Rough figures, taken from calculations and perturbed at random

Q: What does approximate HSE06 give for Ba on Hf's site next to C on O's site in monoclinic HfO2 (remark: Ba_Hf–C_O(-2) has rearranged away from the named sites; the host may rearrange around Ba_Hf–C_O(-2))?
A: The binding energy for Ba_Hf(-2) + C_O(0) → Ba_Hf–C_O(-2) is 1.87 eV.